Values estimated by a neural network (not simulated directly)

Compound	Space group	System	Functional	Remark	Result
NbSe2/MoSSe monolayer (Se side down) junction	-	-	ML-r²SCAN+rVV10 with HSE06 band edges	this method failed a lab check	electron injection barrier 1.73 eV
PuTa3O10	Fddd	-	ML-r²SCAN+U	-	estimated Eg 1.64 eV
Fe6AlGe	R-3m	(02-21) surface plane	ML-r²SCAN	-	workfunction 4.20 eV
Zr2Ta3WC6	C2/m	-	ML-r²SCAN+rVV10	-	formation energy -0.71 eV/atom
TiOBr bilayer	-	-	ML-r²SCAN+rVV10	this method failed a lab check	work of adhesion 0.232 J m-2
AlSiP3	Pnma	-	ML-r²SCAN+rVV10	-	direction-averaged coefficient of linear thermal expansion (CLTE) at 300 K 6.8 ppm/°C
amorphous Si56Mo23Y11Zr10 oxynitride with 20% N	-	-	ML-r²SCAN+rVV10	a learned potential made the glass	Young's modulus 97 GPa
amorphous SiO2/HfO2 gate stack with 75% V–25% Ge oxide dipole layer	-	-	ML-r²SCAN	a learned potential made the glass; this method failed a lab check; the HfO2 is largely crystalline	gate threshold voltage shift -0.189 V
a-SiSrBON (24.5 at.% Si, 10.3 at.% Sr, 4.7 at.% B, 48.3 at.% O and 12.1 at.% N)	-	-	ML-r²SCAN with HSE06's shift	a learned potential made the glass; this method failed a lab check	estimated Tauc band gap 5.52 eV
ScHf14MnC15H	R-3m	-	ML-GGA-PBEsol	-	G-modulus 177 GPa
GaP (gallium phosphide)	P3m1	(0001) surface plane	ML-r²SCAN+rVV10	-	valence band maximum below the vacuum level 5.39 eV
film of rhombohedral InSe(0001) on AgScO2(11-20), fit 2	-	-	ML-r²SCAN+rVV10	this method failed a lab check	interfacial work of separation 0.41 J m-2